Estimates for ideal, clean interfaces

formula & method & remark & work of separation W$_{sep}$ [J/m^2] \\
\hline
TiAl(101) on a Ta-terminated Ta$_2$N(0001) substrate & surrogate r2SCAN+rVV10 & this method has passed no lab check, and failed one on pairs that react & 4.79 \\
Li$_2$S(111)/BaCl$_2$(001) junction & surrogate r2SCAN+rVV10 & - & 0.4 \\
Cu(111) on a PdCoO$_2$(01$\bar{1}$2) substrate & surrogate r2SCAN+rVV10 & this method has passed no lab check, and failed one on pairs that react & 2.13 \\
δ-NbN(100)/TiB$_2$(10$\bar{1}$2) junction & surrogate r2SCAN+rVV10 & - & 4 \\
P63/mmc Ho(10-10) on P63mc PbI2(0001) & surrogate r2SCAN+rVV10 & this method failed a lab check: work of separation & 1.21 \\
MgPd(100)/SiC(100) [F$\bar{4}$3m] junction & surrogate r2SCAN+rVV10 & this method failed a lab check: work of separation & 4.45 \\
Pbca ZnAs(010) on Pbam PbZrO3(011) & surrogate r2SCAN+rVV10 & - & 0.92 \\
I4/mmm Sr2ZnN2(110) on Fd-3m Lu2Ti2O7(110) & surrogate r2SCAN+rVV10 & - & 1.36 \\
monoclinic Ga$_2$O$_3$(100)/AgGaTe$_2$(103) junction & surrogate r2SCAN+rVV10 & - & 0.36 \\
LaH$_2$(111)/PtTe$_2$(0001) junction & surrogate r2SCAN+rVV10 & - & 1.8 \\
CaPtO$_3$(011)/SrS(100) junction & surrogate r2SCAN+rVV10 & - & 1.29 \\
TiSi$_2$(010) [Cmcm]/KI(100) junction & surrogate r2SCAN+rVV10 & this method failed a lab check: work of separation & 0.52 \\
P6/mmm MgB2(10-11) on Pm-3m TmAu(111) & surrogate r2SCAN+rVV10 & - & 2.4 \\
Im-3m Nb(100) on C2/m In2Si2O7(110) & surrogate r2SCAN+rVV10 & this method failed a lab check: work of separation & 2.87 \\
HfSe$_3$(10$\bar{1}$)/Ta$_3$N$_5$(001) junction & surrogate r2SCAN+rVV10 & - & 1.07 \\
LaH$_2$(111)/CoSn(10$\bar{1}$0) junction & surrogate r2SCAN+rVV10 & - & 2.05 \\